# Neural-network predictions for materials that may not exist

| Formula | Symmetry | Theory | Estimated band gap [eV] |
|---|---|---|---|
| Cs2HfCl5F | P1 | ML-r2SCAN+rVV10 | 4.8 |
| Tl2CuZnMnSe4 | R3m | ML-DFT (r2SCAN) | 0.0 |
| ordered Zn0.375Cd0.625S | P1 | ML-r2SCAN+U | 1.9 |
| PbGeTeSe | Cm | ML-DFT (r2SCAN) | 0.6 |
| Ba4GeF3 | P2/c | ML-r2SCAN+rVV10 | 0.0 |
| AgBSe2 | C2/c | ML-r2SCAN+rVV10 | 1.3 |
| Mg4Tl2Au3 | C2/m | ML-DFT (r2SCAN) | 0.0 |
| TiMn4C4 | C2/m | ML-DFT (r2SCAN) | 0.0 |